- Mo13 Ti2 (space group P-1, triclinic): ML-DFT (r2SCAN) reflectivity (450 nm) 58.3 %